an ML model of a dielectric-dependent hybrid+SOC predicts that the junction between Na$_{0.5}$K$_{0.5}$NbO$_{3}$ and NaSbO$_{3}$, (001) orientation, at the in-plane lattice constant of KTa$_{0.25}$Sb$_{0.75}$O$_{3}$ (remark: this method failed a lab check) has a conduction band lineup (NaSbO$_{3}$ measured from K$_{0.5}$Na$_{0.5}$NbO$_{3}$) of -0.66 eV.